Estimated by a model fitted to DFT

estimated HSE06 run on zinc-blende InP, Li on the In sublattice adjacent to Li at an interstitial site finished: binding energy (positive if they attract) (Li_In(-2) + Li_i(+1) → Li_In–Li_i(-1)) = 0.99 eV
surrogate HSE06 run on ZnTe [F-43m], Ti-on-Zn substitution next to the O-on-Te substitution finished: complex binding energy with E_F at the valence band's top = 0.13 eV
ML-estimated HSE06 run on wurtzite AlN [P63mc], Mg_Al-C_i complex (remark: shallow levels aren't counted) finished: transition level below conduction band (-2/-3) = 1.11 eV
surrogate HSE06 run on rutile SnO2 [P42/mnm], substitutional S on the O sublattice beside an As_Sn substitution finished: binding energy evaluated at mid-gap = 0.53 eV
surrogate HSE06 run on 4H-SiC, substitutional S on the C site next to As on the Si sublattice (remark: shallow levels aren't counted) finished: +2/+1 thermodynamic level below the CBM = 1.62 eV
estimated HSE06 run on 2H-WSe2, Sb substituting for W directly beside a vacant W site finished: binding energy (positive if they attract) (Sb_W(-1) + v_W(0) → Sb_W–v_W(-1)) = 0.4 eV
ML-estimated r2SCAN run on GeO2 [P42/mnm], interstitial molybdenum diffusion, rutile, charge +6 finished: migration barrier = 1.69 eV
ML-predicted HSE06 run on monoclinic HfO2 [P21/c], complex of C at an O site and a Cd atom occupying a Hf site (remark: shallow levels aren't counted) finished: transition level above valence band (+2/+1) = 3.36 eV
estimated HSE06 run on diamond, Mn on C's site next to Si on C's site finished: pair binding energy (Mn_C(+3) + Si_C(0) → Mn_C–Si_C(+3)) = -0.4 eV
ML-HSE06 run on zinc-blende SiGe, In_Si-Zn_Si pair, an ordered alloy (remark: shallow levels aren't counted) finished: location of ε(-2/-3) above the valence band edge = 0.77 eV
ML-HSE06 run on wurtzite ZnO, nearest-neighbour pair of F at an interstitial site and substitutional Ag on the Zn site finished: binding energy associated with Ag_Zn(0) + F_i(+1) → Ag_Zn–F_i(+1) = 0.51 eV
ML-HSE06 run on zinc-blende CdTe, Al on Cd's site next to I on Te's site finished: neutral binding energy = -0.35 eV
ML-estimated HSE06 run on zircon, ZrSiO4, 1NN complex of an interstitial Be atom with Al at a site normally held by Zr finished: energy gain upon Al_Zr(-1) + Be_i(+2) → Al_Zr–Be_i(+1) = 1.66 eV
estimated HSE06 run on wurtzite GaN [P63mc], nearest-neighbor pair of an extra, interstitial manganese atom and substitutional zinc on the gallium sublattice finished: binding energy for Zn_Ga(-1) + Mn_i(0) → Zn_Ga–Mn_i(-1) = 0.37 eV
ML-estimated HSE06 run on germanium, Te occupying one Ge site in the first coordination shell of an interstitial K atom (remark: shallow levels aren't counted) finished: ε(+3/+1) − E_V = 0.47 eV
surrogate HSE06 run on alpha-Al2O3, vacant O site adjacent to the Nb-on-Al substitution finished: binding energy (positive if they attract) (Nb_Al(-1) + v_O(0) → Nb_Al–v_O(-1)) = 2.01 eV
estimated HSE06 run on Ga2O3 [C2/m], As_i(-1), β-phase finished: activation energy for migration = 0.51 eV
surrogate HSE06 run on cubic BN, interstitial F atom and the C_N substitutional defect on neighbouring sites finished: neutral binding energy = 2.96 eV
ML-predicted r2SCAN run on fluorite-type CoSi2, As on Si moving with a neighbouring V_Si finished: migration energy = 1.95 eV
estimated HSE06 run on α-quartz SiO2, C_i-O_i complex finished: binding energy (positive if they attract) (between neutral defects) = 4.18 eV
ML-predicted HSE06 run on zinc-blende BAs, nearest-neighbor pair of lithium on the boron site and a C_As substitution finished: charge-conserving binding energy for C_As(-1) + Li_B(-2) → C_As–Li_B(-3) = -0.54 eV
estimated r2SCAN run on zinc-blende AlAs, B on interstitial sites in charge state +3 finished: migration barrier = 1.16 eV
ML-predicted HSE run on fluorite ceria, interstitial vanadium complexed with a Mg dopant on a Ce site (remark: shallow levels aren't counted) finished: transition level above valence band (+1/0) = 2.79 eV
ML-HSE06 run on bixbyite In2O3, Co atom at an interstitial site beside S on the O site finished: charge-neutral pair binding energy = 0.06 eV
ML-HSE06 run on rhombohedral perovskite LaAlO3, nearest-neighbour pair of the Ag_Al substitutional defect and a single Cd atom replacing Al (remark: shallow levels aren't counted) finished: transition level for -1/-2 relative to the VBM = 1.21 eV
estimated r2SCAN run on HfSiO4, interstitially diffusing Se [+2], zircon-type finished: hopping barrier for long-range diffusion = 0.75 eV
surrogate HSE06 run on silicon, nearest-neighbour configuration of a single F interstitial and a single Li interstitial finished: reaction energy gain for F_i(-1) + Li_i(+1) → F_i–Li_i(0) = 0.89 eV
ML-estimated HSE06 run on HfZrO4 [Pc], Ge_Zr-P_O pair, an ordered alloy (remark: shallow levels aren't counted) finished: +3/+1 level, VBM-referenced = 2.73 eV
ML-estimated HSE06 run on anatase TiO2, nearest-neighbour configuration of Ge on the Ti sublattice and Ge occupying one Ti site finished: binding energy (positive if they attract) (Fermi level at mid-gap) = 0.07 eV
surrogate HSE06 run on cuprite Cu2O, H_i interstitial beside substitutional Ti on the Cu sublattice finished: charge-conserving binding energy for Ti_Cu(+1) + H_i(0) → Ti_Cu–H_i(+1) = 0.18 eV
ML-predicted HSE06 run on crystalline InGaZnO4, with Ga and Zn ordered in rows, 1NN complex of Mg at a site normally held by In with one Y atom in place of a host In atom (remark: shallow levels aren't counted) finished: transition level below conduction band (0/-1) = 2.44 eV
estimated HSE06 run on α-CaF2, F monovacancy immediately neighbouring the Sr-on-Ca substitution finished: stabilization energy of the pair in Sr_Ca(0) + v_F(0) → Sr_Ca–v_F(0) = 0.2 eV